Estimates, from a fitted model

ML-estimated band gap E_g [electron-volts]:
PbBrCl is 3.99
Sn0.85Ge0.15Se is 0.86
Rb₀.₀₂Cs₁.₉₈PdBr₆ is 1.58
HoFe0.4Cr0.6O3 (Pnma) is 1.99
TbFe₃(YO₃)₄ is 2.08
CsCl₀.₀₈I₀.₉₂ is 6.02
Dy₀.₀₃Eu₂.₉₇GaO₆ is 3.39
MnH₂BS₄ is 3.11